Estimates from a network trained on simulations for known or invented materials (not calculations).

compound, symmetry, case, method, remark, result
Lu6Ge4O17, P2/c, -, ML-r²SCAN, -, static dielectric constant 10.4
Mn3Si2S6, P-31c, -, ML-r2SCAN+rVV10 and HSE06, -, electronic permittivity 6.14
NaAgSiF₆, P2₁2₁2₁, (120) surface plane, ML-r²SCAN, -, ionization energy 6.66 eV
ErZn₁₂–N-terminated diamond(110) interface, -, -, ML-r2SCAN with HSE06 band edges, this method failed a lab check; 4f levels left out, electron barrier 2.39 eV
RuSb–SiGe(110) interface, -, -, ML-r²SCAN, -, interface energy 0.11 J/m²
"interface of GaP₀.₅₆₂₅As₀.₄₃₇₅ with InP₀.₃₁₂₅As₀.₆₈₇₅, strained to In₀.₃₁₂₅Al₀.₆₈₇₅As (001)", -, -, ML-HSE06 + SOC, this method failed a lab check, hole barrier from the first layer into the second -0.09 eV
TiAl₃–CdSe(0001̄) interface, -, -, ML-r2SCAN with HSE06 band edges, this method failed a lab check, electron barrier -0.05 eV
InMn₄H₃, P6₃/mmc, "neutral vacancy on the H sublattice (V_H), under hydrogen-rich conditions", ML-r²SCAN, -, formation energy 0.68 eV
Nb–AlGaAs₂(110) interface, -, -, ML-r²SCAN, -, interface energy 0.38 J/m²
Ti₅Sn₂P₂, Cmce, -, ML-r²SCAN, -, predicted band gap 0.00 eV
amorphous Ge22Te78, -, -, an ML model of a learned potential, -, density 5.37 g/cm³
AgCu2PO4, P-42c, -, ML-r2SCAN+rVV10, -, hole mass 2.97 m_e
lithium azide, R3̄m, "(101̄4) surface plane, from the bulk band edges", ML-r²SCAN, -, ionization energy 6.06 eV
YSc₃O₆, P2₁/m, vanadium dopant on a Sc site, "an ML model of the study of a defect (r2SCAN, against HSE06's band edges)", further charges may be stable, "defect's formation energy in mid-gap, under the growth that favours it -0.22 eV"
Hf₃Mg₂Ga₃FeAg₂, Cmcm, -, ML-r²SCAN, -, formation energy -0.25 eV/atom
Y₄CuAg₂Zn, R3̄m, -, ML-r²SCAN, -, plasma frequency 4.35 eV
LaSm3Ga4O12, Pm, -, ML-r²SCAN, -, mean lattice thermal conductivity with one isotope of each element at 300 K by the Boltzmann equation in r2SCAN 5.8 W/(m K)
Lu₂MgTe₄, Fd3̄m, -, ML-HSE, -, predicted band gap 1.42 eV
KBaIrH6, F-43m, -, ML-HSE, -, predicted band gap 4.49 eV
antimony(III) oxyfluoride, P4₁, -, ML-r²SCAN, without LO-TO splitting, highest zone-center phonon frequency 699 cm-1
Ce2H4S, C2/m, "(13-1) surface, from the bulk band edges", ML-r²SCAN, -, ionization energy 3.58 eV
La, Fm-3m, dilute Y solute, ML-r²SCAN, -, heat of solution from its element 0.30 eV
monolayer GaSe supported on ZrSiS, -, -, ML-r2SCAN+rVV10 with HSE06 band edges, this method failed a lab check, electron barrier 1.49 eV
YAg, Pm-3m, -, ML-r²SCAN, -, phonon-limited resistivity at 300 K 19.7 μΩ cm